Within ML-HSE06, the N_{O} defect in orthorhombic perovskite SrHfO3 [Pnma, no. 62] (remark: further charges may be stable) is found to have a transition level above valence band (0/-1) of 2.22 eV.
The F_{Se} defect in PtSe2 [R-3m, no. 166] was studied in ML-r2SCAN+rVV10 with HSE06 band edges (remark: further charges may be stable), where its transition level above valence band (0/-1) equals 0.90 eV.
Within ML-r2SCAN with HSE06 band edges, the Mn_{Si} defect in Ag2SiSe3 [P2_1/c, no. 14] (remark: further charges may be stable) is found to have a transition level above valence band (0/-1) of 0.63 eV.
The P_{Se} defect in LaSe2 [P2_1/c, no. 14] was studied in ML-r2SCAN+rVV10 with HSE06 band edges (remark: further charges may be stable), where its transition level above valence band (0/-1) equals 0.00 eV.